Estimated by a model fitted to DFT

According to estimated HSE06, the 1NN complex of a single Si atom replacing Hf with the Co interstitial in polar orthorhombic HfO2 (remark: shallow levels aren't counted) has a E(-1/-2) − E_VBM of 5.11 eV.